Machine-learning estimates, not calculations

| Formula | Functional | Ideal work of separation [J/m²] |
|---|---|---|
| P6/mmm LaCu2(0001) on P63/mmc Co(10-11) | surrogate r2SCAN+rVV10 | 3.12 |